Estimates, from a fitted model

For each compound: ML-estimated band gap [eV]; ML-estimated enthalpy of formation [eV/atom]; ML-estimated Debye temperature [K]; ML-estimated bulk modulus K [GPa]; ML-estimated high-frequency dielectric constant
Al0.4In0.6As0.75Sb0.25 = 1.01 -0.35 267 62 11
In0.41Ga0.59NO0.052 (P6_3mc, #186) = 2.08 -0.48 495 160 5.6
Co0.6Fe0.4S = 0.64 -0.51 330 80 13
Nb2Te9Pt3Au4 = 0.64 -0.30 164 42 13
Al0.04Ga0.96N = 3.42 -0.76 633 200 5.1
Eu3Au2Sn2Se8 = 1.51 -1.09 167 42 9
Na0.5Li0.5F (Fm-3m, #225) = 11.65 -3.10 558 54 1.8
Ga4Se2SO4 = 2.61 -1.55 309 62 4.7
KEuCl3 = 3.09 -2.57 199 24 2.6
In0.19Al0.81P (F-43m, #216) = 2.42 -0.70 454 80 7.6
Pt0.4365Fe0.5335S2 = 0.69 -0.47 362 80 14
Ba0.53Ca0.47BiClO2 = 3.55 -2.20 213 42 3.9
Mg0.04Hg0.96Se = 0.54 -0.26 145 53 11
Cd0.2In2.4Ag0.32Li0.08Te4 = 0.74 -0.40 158 27 9
La2.1Y0.9InGe0.5S7 = 2.31 -1.84 286 64 6.4
GaBi7C6O24 = 3.61 -1.51 304 62 4.3
Sr2PdCu2S2O2 = 1.70 -1.54 274 74 6.5
TaLi3SO3 = 4.09 -2.40 386 66 3.8
BiOCl0.1Br0.9 = 2.75 -1.20 170 44 6.2
ZnLiAsS3 = 2.42 -0.78 279 33 5.7
MoSe0.7Te1.3 = 1.13 -0.46 221 44 15
Rb2ZrF2Se2O6 = 4.77 -2.22 264 31 2.9
Ag3SeBr = 0.83 -0.25 143 44 6.8
MgNd6Te10 = 1.06 -1.62 207 53 10